Calculated results with some random noise added

Within approximate HSE06, a Mo_W-V_W pair in tungstenite (WS₂) in P6₃/mmc is found to have a complex binding energy for neutral defects (positive if bound) of 0.2 eV.
Within approximate HSE06, a F_O-Hᵢ pair in B4 ZnO is found to have a complex binding energy for neutral defects (positive if bound) of -0.29 eV.
A La_Zr-Hᵢ pair in ZrHfO₄ in Pc (modeled as an ordered alloy) was studied in approximate HSE06, where its complex binding energy for La_Zr′ + Hᵢ• → (La_Zr–Hᵢ)× (positive if bound) equals 0.38 eV.
Within approximate HSE06, a C_N-O_N pair in wurtzite AlN is found to have a complex binding energy for C_N× + O_N• → (C_N–O_N)• (positive if bound) of -0.3 eV.
C on O's site next to interstitial H in monoclinic ZrO2 in P21/c was studied in approximate HSE06, where its complex binding energy for neutral defects (positive if bound) equals 3.05 eV.
Within approximate HSE06, an Al_Si-P_Si pair in zircon (ZrSiO₄) is found to have a complex binding energy for Al_Si× + P_Si• → (Al_Si–P_Si)• (positive if bound) of -0.32 eV.
The complex formed by Cl at the C position and vanadium at the Si position in 4H-SiC was studied in approximate HSE06, where its complex binding energy for neutral defects (positive if bound) equals 2.03 eV.
A B_Si-Coᵢ pair in c-Si was studied in approximate HSE06, where its complex binding energy for EF = Ev + Eg/2 (positive if bound) equals 0.51 eV.
A C_Ga-Si_Ga pair in hexagonal GaN was studied in approximate HSE06, where its complex binding energy for EF = Ev + Eg/2 (positive if bound) equals -0.18 eV.
Within approximate HSE06, Si on In's site next to a vacancy of As in CuAu-I ordered InGaAs2 in P-4m2 (an ordered alloy) (remark: the host may rearrange around Si_In–v_As(0)) is found to have a complex binding energy for neutral defects (positive if bound) of -0.62 eV.
Within approximate HSE06, Ba on Hf's site next to a vacancy of O in monoclinic HfO2 in P21/c is found to have a complex binding energy for Ba_Hf′′ + V_O• → (Ba_Hf–V_O)′ (positive if bound) of 1.98 eV.
Within approximate HSE06, a F_O-V_O pair in A-La₂O₃ is found to have a complex binding energy for F_O• + V_O•• → (F_O–V_O)••• (positive if bound) of -0.09 eV.
Within approximate HSE06, a Sn_C-Cᵢ pair in C in Fd-3m (remark: Sn_C–C_i(0) may not be converged) is found to have a complex binding energy for Sn_C× + Cᵢ× → (Sn_C–Cᵢ)× (positive if bound) of 1.91 eV.
Within approximate HSE06, an In_Zn-V_Zn pair in zinc blende ZnSe in F-43m (remark: the host may rearrange around In_Zn–v_Zn(+1)) is found to have a complex binding energy for In_Zn• + V_Zn× → (In_Zn–V_Zn)• (positive if bound) of 0.72 eV.
Within approximate HSE06, a N_O-N_O pair in ZnGaInO₄ in P2/m (modeled as an ordered alloy) is found to have a complex binding energy for neutral defects (positive if bound) of -0.66 eV.
Within approximate HSE06, a Zr_Y-V_Y pair in C-type Y₂O₃ is found to have a complex binding energy for n-type limit, EF = Ec (positive if bound) of 0.45 eV.
A La_Ca-V_Ca pair in cubic CaF₂ was studied in approximate HSE06 (remark: the host may rearrange around v_Ca(0)), where its complex binding energy for neutral defects (positive if bound) equals 8.12 eV.
Within approximate HSE06, a Mg_Al-N_O pair in theta-Al₂O₃ in C2/m is found to have a complex binding energy for Mg_Al′ + N_O′ → (Mg_Al–N_O)′′ (positive if bound) of -0.91 eV.
A F_O-P_Ge pair in quartz-type GeO₂ was studied in approximate HSE06 (remark: F_O–P_Ge(0) has rearranged away from the named sites), where its complex binding energy for neutral defects (positive if bound) equals 1.99 eV.
Within approximate HSE06, a V_Ge-Hᵢ pair in diamond-cubic Ge in Fd-3m is found to have a complex binding energy for V_Ge′ + Hᵢ• → (V_Ge–Hᵢ)× (positive if bound) of 2.16 eV.
A N_O-Fᵢ pair in bixbyite In₂O₃ was studied in approximate HSE06 (remark: N_O–F_i(+4) can rearrange into a lower defect; N_O–F_i(+4) may not be converged; N_O–F_i can rearrange into a lower defect; N_O(+5) may not be converged; F_i(+1) can rearrange into a lower defect; F_i can rearrange into a lower defect), where its complex binding energy for Fermi level at the host's own trapped hole's level (positive if bound) equals 1.08 eV.
A N_O-Hᵢ pair in B1 MgO was studied in approximate HSE06, where its complex binding energy for neutral defects (positive if bound) equals 5.05 eV.
Within approximate HSE06, C on As's site next to a vacancy of As in cubic BAs in F-43m (remark: C_As–v_As(-1) can rearrange into a lower defect; v_As(0) can rearrange into a lower defect) is found to have a complex binding energy for C_As′ + V_As× → (C_As–V_As)′ (positive if bound) of 1.05 eV.
Within approximate HSE06, C on N's site next to a vacancy of O in Si2N2O in Cmc21 is found to have a complex binding energy for C_N× + V_O× → (C_N–V_O)× (positive if bound) of 0.55 eV.